Surrogate-model predictions

formula  space group  system  method  migration barrier [eV]
In2O3  Ia-3, cubic  In-vacancy-assisted migration of In-site Fe, bixbyite, q=+2  ML-hybrid DFT (HSE06)  2.77
Al2O3  R-3c, rhombohedral  O-vacancy-assisted migration of O-site C, corundum, q=+2  ML-DFT (r2SCAN)  2.74
CoSi2  Fm-3m, cubic  Si-vacancy-assisted migration of Si-site I, fluorite-type  ML-predicted DFT (r2SCAN)  2.15
ZrO2  P2_1/c, monoclinic  vanadium hopping between interstitial positions, monoclinic, q=+3  estimated DFT (r2SCAN)  2.35
YOF  R-3m, rhombohedral  P hopping between interstitial positions, rhombohedral, q=+1  ML-hybrid DFT (HSE06)  1.24
Ga2O3  C2/m, monoclinic  Pd hopping between interstitial positions, β-phase, q=+1  surrogate DFT (r2SCAN)  0.24
GeO2  P4_2/mnm, tetragonal  Pd hopping between interstitial positions, rutile, q=+3  ML-estimated hybrid DFT (HSE06)  1.16
LaAlO3  R-3c  Cu migration by the interstitial mechanism, rhombohedral, charge 0  estimated DFT (r2SCAN)  1.23